Estimated by a model fitted to DFT

P21212 Pd7Se4(110) on Pnma SrCO3(001) by ML-estimated r2SCAN+rVV10 (remark: this method failed a lab check: work of separation) -> W_sep 0.73 J m-2
Fd-3m LiZn(110) on Pm-3m Sr3BiN(110) by ML-estimated r2SCAN+rVV10 (remark: this method failed a lab check: work of separation) -> W_sep 0.94 J m-2
Fm-3m Pt(100) on Fm-3m Ca(110) by ML-estimated r2SCAN+rVV10 -> W_sep 3.96 J m-2
Pnma Ir2Si(010) on F-43m CdTe(110) by ML-estimated r2SCAN+rVV10 (remark: this method failed a lab check: work of separation) -> W_sep 1.36 J m-2
calcium (111)/niobium pentoxide (110) interface by ML-estimated r2SCAN+rVV10 (remark: this method failed a lab check: a work of adhesion's change between two substrates) -> W_sep 2.97 J m-2
Im-3m sodium (110)/Pmc21 InGaN2 (100) [wurtzite (11-20)] interface by ML-estimated r2SCAN+rVV10 (remark: this method failed a lab check: work of separation) -> W_sep 1.2 J m-2
P4/mmm MnAl(001) on Fd-3m ZnGa2O4(100) by ML-estimated r2SCAN+rVV10 (remark: this method failed a lab check: work of separation) -> W_sep 3.26 J m-2
P4/mbm Nb3Si2 (110)/Pnma rubidium tetrachlorozincate (001) interface by ML-estimated r2SCAN+rVV10 (remark: this method failed a lab check: work of separation) -> W_sep 0.81 J m-2
I41/amd yttrium disilicide (001)/R-3c lanthanum aluminate (01-12) interface by ML-estimated r2SCAN+rVV10 (remark: this method failed a lab check: work of separation) -> W_sep 1.64 J m-2
I4/mcm dimolybdenum boride (101)/Pnna tin tungstate (010) interface by ML-estimated r2SCAN+rVV10 (remark: this method failed a lab check: work of separation) -> W_sep 1.84 J m-2
Fm-3m Ag(110) on Pm-3m HfIr3(110) by ML-estimated r2SCAN+rVV10 -> W_sep 3.86 J m-2
Pm-3m TiRu (100)/Cmcm V2B3 (010) interface by ML-estimated r2SCAN+rVV10 -> W_sep 7.09 J m-2
F-43m indium phosphide (110)/P31c germanium nitride (10-10) interface by ML-estimated r2SCAN+rVV10 -> W_sep 1.65 J m-2
ruthenium aluminide (110)/Ti-terminated titanium silicon carbide (0001) interface by ML-estimated r2SCAN+rVV10 (remark: this method has passed no lab check, and failed one on pairs that react) -> W_sep 4.92 J m-2
P4/nmm Ta2Se (001)/Fm-3m potassium hexachloroplatinate (111) interface by ML-estimated r2SCAN+rVV10 (remark: this method failed a lab check: work of separation) -> W_sep 0.36 J m-2
P-6m2 TaN(10-10) on Pmmn Ag3Sn(100) by ML-estimated r2SCAN+rVV10 -> W_sep 0.98 J m-2